Predictions of a model fitted to DFT for real and hypothetical materials:

ScGaAuCa (Pmmm, orthorhombic); ML-r2SCAN; width of hyperbolic range 0.000 eV
TiPdNi (P63/mmc); ML-r2SCAN; width of hyperbolic range 0.000 eV
BaMgCa₂In₂ (P3̄m1, trigonal); ML-r2SCAN; width of hyperbolic range 0.000 eV
BiPbO (P21/m); ML-r2SCAN; width of hyperbolic range 0.303 eV
La2YMn4Al3 (P-4m2); ML-r2SCAN; width of hyperbolic range 0.000 eV
SrAg₃Sn (Cm, monoclinic); ML-r2SCAN; width of hyperbolic range 0.000 eV
Hf2Rh5Ge (Pbam); ML-r2SCAN; width of hyperbolic range 0.000 eV
Pd₄Rh₃Zn (I4/mmm, tetragonal); ML-r2SCAN; width of hyperbolic range 0.000 eV
Zn₇CuPdPt₇ (C2/m, monoclinic); ML-r2SCAN; width of hyperbolic range 0.000 eV
CsBa4TaAg2Ge2Te11 (I-42m); ML-r2SCAN+rVV10; width of hyperbolic range 0.212 eV
LaThCr₄P₁₂ (R3̄m, rhombohedral); ML-r2SCAN; width of hyperbolic range 0.000 eV
Sr₈CuGa₂ (P4/nmm, tetragonal); ML-r2SCAN; width of hyperbolic range 0.000 eV
YThAs₂ (I4₁/amd, tetragonal); ML-r2SCAN+rVV10; width of hyperbolic range 0.000 eV
Li₂Fe₂₄C (P3̄, trigonal); ML-r2SCAN; width of hyperbolic range 0.000 eV
Ti₆MoGa₂ (C2/m, monoclinic); ML-r2SCAN; width of hyperbolic range 0.000 eV
S₂Pd₃ZnP₄ (P4̄m2, tetragonal); ML-r2SCAN; width of hyperbolic range 0.000 eV